# Output of a DFT surrogate for possibly hypothetical materials (not calculations)

[ML-r²SCAN+rVV10 with HSE06 band edges] AuAl2 (111)–1L-PbI2 interface (remark: this method failed a lab check): electron barrier height = -0.15 eV
[ML-r²SCAN+rVV10 with HSE06 band edges] monolayer α-In2Se3 (octahedral In down) on VS2 (remark: this method failed a lab check): electron barrier height = 0.24 eV
[ML-r²SCAN+rVV10 with HSE06 band edges] monolayer WSSe (S side down) on PdTe2 (remark: this method failed a lab check): electron barrier height = 0.77 eV
[ML-r²SCAN+rVV10 with HSE06 band edges] ZrSiTe–1L-GaS interface (remark: this method failed a lab check): electron barrier height = 1.33 eV